# Predictions of a model fitted to DFT

With ML-r2SCAN+rVV10 with HSE06 band edges, we obtain for a La$_2$Zr$_2$O$_7$(110) (Fd$\bar{3}$m)/BaTiO$_3$(110) (P4mm) stack a valence band discontinuity ΔE$_v$ (positive if higher in La$_2$Zr$_2$O$_7$) of -0.08 eV.